Values estimated by a neural network for real and hypothetical materials (not first-principles results):

compound; symmetry; functional; ε_ion
CsZr2(AsO4)3; C2/c; ML-r²SCAN; 8.4
Re2H15C5Se3Br15; C2/c; ML-r2SCAN and r2SCAN+rVV10; 1.85
Sr2OS; Cm; ML-r²SCAN; 7.7
In7AlAs8; F-43m; ML-r2SCAN and r2SCAN+rVV10; 2.70
Mn4Co9BiF42; I4/mmm; ML-r2SCAN+U and HSE06; 4.8
AuSbO4; C2/c; ML-r²SCAN; 2.79
Nb12MoS33; C2; ML-r²SCAN; 2.49
Li2Lu2ScF11; I41/a; ML-r²SCAN; 6.0
cadmium(II) chromate; Cmcm; ML-r²SCAN; 4.33
Sr3Ge2O7; I4/mmm; ML-r²SCAN; 13.7
SrCuO2; Cmcm; ML-r2SCAN+U; 7.0
Zn3Cd6Ga2O12; Cmc21; ML-r²SCAN; 6.6